* Cd₀.₈₇₅Mg₀.₁₂₅Te/In₀.₆₈₇₅Ga₀.₃₁₂₅Sb (substrate: CdTe(001)): ML-HSE06 + SOC (remark: this method failed a lab check) valence band discontinuity ΔE_v (positive if higher in Cd₀.₈₇₅Mg₀.₁₂₅Te) -0.81 eV
* GaSb/Zn₀.₈₇₅Mg₀.₁₂₅Te (substrate: GaSb(001)): ML-HSE06 + SOC (remark: this method failed a lab check) valence band discontinuity ΔE_v (positive if higher in GaSb) 0.83 eV
* In₀.₀₆₂₅Al₀.₉₃₇₅Sb/In₀.₂₅Ga₀.₇₅As₀.₅Sb₀.₅ (substrate: GaSb(001)): ML-HSE06 + SOC (remark: this method failed a lab check) valence band discontinuity ΔE_v (positive if higher in In₀.₀₆₂₅Al₀.₉₃₇₅Sb) -0.20 eV
* Zn₀.₅₆₂₅Cd₀.₄₃₇₅Se/MgSe₀.₉₃₇₅Te₀.₀₆₂₅ (substrate: InP(001)): ML-HSE06 + SOC (remark: this method failed a lab check) valence band discontinuity ΔE_v (positive if higher in Zn₀.₅₆₂₅Cd₀.₄₃₇₅Se) 0.53 eV